Rough figures, taken from calculations and perturbed at random

1. alpha-Al2O3 [R-3c], Ca on Al's site: approximate HSE06 transition level above valence band (+1/0) 1.02 eV
2. bulk 2H-MoS2, S-site Cl with an adjacent S vacancy [+1]: approximate r2SCAN (remark: In r2SCAN, at the highest saddle, a mostly empty level lies below the host's valence edge, so the defect may not quite hold this charge there) migration barrier (within the (0 0 1) plane) 2.73 eV
3. SiC [P63mc], F migration by the interstitial mechanism, 4H, charge -1: approximate r2SCAN hopping barrier for long-range diffusion (within the (0 0 1) plane) 2.51 eV
4. β-Si3N4, 1NN complex of Mg on the Si sublattice with the O_i defect: approximate HSE06 (remark: Mg_Si–O_i can rearrange into a lower defect) thermodynamic -1/-2 level above the valence band 2.01 eV
5. wurtzite GaN, substitutional zinc on the gallium sublattice beside manganese at a gallium site: approximate HSE06 binding energy (Fermi level at the conduction band's bottom) -0.29 eV
6. zinc-blende SiGe [F-43m], P on Si's site next to P on Si's site, an ordered alloy: approximate HSE06 (remark: P_Si–P_Si(+2) can rearrange into a lower defect; P_Si–P_Si can rearrange into a lower defect; P_Si(+1) can rearrange into a lower defect) energy released by the reaction P_Si(+1) + P_Si(+1) → P_Si–P_Si(+2) -0.41 eV
7. Ga2O3 [C2/m], interstitially diffusing Sb, q = +5, β-phase: approximate r2SCAN (remark: r2SCAN's barrier changed by +0.42 eV from the smaller supercell to the larger, so it may not be converged in the cell's size; In r2SCAN a form with the displaced host atom further from the guest, or the host further rearranged, lies up to 0.7 eV below the lowest compact form; The r2SCAN search in 90 sites also met a path whose top is at only about 1.3 eV) hopping barrier for long-range diffusion (along [0 0 1]) 1.9 eV
8. zinc-blende ZnTe, single Te vacancy and an empty Te lattice site on neighbouring sites: approximate HSE06 (remark: v_Te–v_Te can rearrange into a lower defect; v_Te can rearrange into a lower defect) binding energy of the complex formed via v_Te(0) + v_Te(+2) → v_Te–v_Te(+2) 0.76 eV
9. zinc-blende GaAs, Si_Ga-H_i complex: approximate HSE06 binding energy with the Fermi level at mid-gap 0.54 eV
10. polar orthorhombic HfO2, fluorine substituting for oxygen paired with silicon substituting for hafnium: approximate HSE06 (remark: some electrons of F_O–Si_Hf(-3) may be the host's own; some electrons of F_O–Si_Hf(-5) may be the host's own; F_O–Si_Hf(-5) may not be converged; the host may rearrange around F_O–Si_Hf(-5)) -3/-5 thermodynamic level (from VBM) 5.59 eV
11. rutile GeO2, diffusing Au interstitials, q = +1: approximate HSE06 migration energy (along [0 0 1]) 0.63 eV
12. BN [P63/mmc], Ni(i)(0), hexagonal: approximate r2SCAN migration barrier (within the (0 0 1) plane) 0.25 eV